Surrogate-model predictions

[estimated r²SCAN+rVV10] TiSi2(111) (Fddd)/MoP2(010) (Cmc21) interface: work of separation (WoS) = 1.78 J m-2
[estimated r²SCAN+rVV10] I4/mcm TiSb2(110) on Fm-3m CaSe(100) (remark: this method failed a lab check: work of separation): work of separation (WoS) = 0.45 J m-2
[estimated r²SCAN+rVV10] Be(0001) coating on TiAl-terminated Ti3AlN(001) (remark: this method has passed no lab check, and failed one on pairs that react): interfacial cleavage energy = 2.88 J m-2
[estimated r²SCAN+rVV10] Co2FeSi(100) (Fm-3m)/BaSrTi2O6(110) (I4mm) [perovskite (100)] interface (remark: this method failed a lab check: work of separation): work of separation (WoS) = 3.06 J m-2
[estimated r²SCAN+rVV10] RhF3(01-12) (R-3c)/Nb2O5(100) (C2/c) interface: work of separation (WoS) = 1.39 J m-2
[estimated r²SCAN+rVV10] YGa2(11-20) (P6/mmm)/TiH2(101) (I4/mmm) interface: work of separation (WoS) = 1.82 J m-2
[estimated r²SCAN+rVV10] P41212 SiO2(100) on R-3m B(11-20): work of separation (WoS) = 3.02 J m-2
[estimated r²SCAN+rVV10] CaP(10-10) (P-62m)/SnO(001) (P4/nmm) interface: work of separation (WoS) = 0.58 J m-2
[estimated r²SCAN+rVV10] In(101) (I4/mmm)/Ni2In3(10-10) (P-3m1) interface: work of separation (WoS) = 1.94 J m-2
[estimated r²SCAN+rVV10] Pm-3m RuAl(100) on P-3m1 SrZn2P2(0001) (remark: this method failed a lab check: work of separation): work of separation (WoS) = 3.34 J m-2
[estimated r²SCAN+rVV10] Pm-3m PaIr3(110) on P63/mmc TaS2(0001): work of separation (WoS) = 2.37 J m-2
[estimated r²SCAN+rVV10] Co2MnGa(100) (Fm-3m)/Dy(10-10) (P63/mmc) interface: work of separation (WoS) = 3.51 J m-2